compound & space group & system & method & remark & result \\
\hline
Rb3ZrSe3 & C2/c & - & ML-DD-RSH-CAM with spin-orbit coupling & - & predicted energy gap 2.1 eV \\
junction between lead titanate and calcium titanate, pseudomorphic on SrTiO3(001) & - & - & an ML model of a dielectric-dependent hybrid + spin-orbit coupling & this method failed a lab check & electron barrier from the first layer into the second layer 0.3 eV \\
Al3VO7 & R3m & Mg_Al defect & ML-DD-RSH-CAM & further charges may be stable & acceptor ionization energy (0/-1) 2.4 eV \\
amorphous Fe42B25Zr17K16 oxide & - & - & ML-r²SCAN+rVV10 & a learned potential made the glass & elastic modulus (E) 61 GPa \\
junction between AlAsP (P fraction 0.4375) and InAlP (In fraction 0.125), pseudomorphic on GaAs(001) & - & - & ML-HSE06 + spin-orbit coupling & this method failed a lab check & hole barrier from the first layer into the second layer 0.2 eV \\
PdIr5S8 & P-6m2 & neutral Vac_Ir defect, Ir-rich conditions & ML-r²SCAN+rVV10 & - & energy of formation 1.0 eV \\
HgMg3Se4 & P-4m2 & temperature: 300 & ML-r²SCAN+rVV10 & - & r2SCAN-BTE orientationally averaged lattice thermal conductivity at 300 K in the isotopically pure limit 2.6 W m-1 K-1 \\
rhodium (001)/yttrium orthoaluminate (001) & - & - & ML-r²SCAN+rVV10 with HSE06 band edges & - & n-type SBH 3.9 eV \\
Zn4Co3Al5O16 & R32 & - & ML-DFT-HSE06 & - & static k value 9 \\
TlGa13Te20 & R3 & - & ML-r²SCAN+rVV10 & - & bulk modulus K 25 GPa \\
La3PtFe2 & Pnma & (201) face & ML-DFT-r2SCAN & - & WF 2.8 eV \\
Ni2Ir7Sb & C2/m & (11-3) face & ML-DFT-r2SCAN & - & WF 5.1 eV \\
SrMg4Ag & Pmma & - & ML-DFT-r2SCAN & - & shear elastic modulus 18 GPa \\
Zr3GeAs2 & P6_3mc & - & ML-DFT-PBEsol & - & electron-phonon resistivity at 300 K 33 μΩ cm \\
Er3MnAs7Pd12 & Amm2 & - & ML-DFT-r2SCAN & - & electron-phonon resistivity at 300 K 84 μΩ cm \\
amorphous Ga51Sn42Zn7 oxide & - & - & ML-r²SCAN+rVV10 & a learned potential made the glass & material density 6.0 g cm⁻³ \\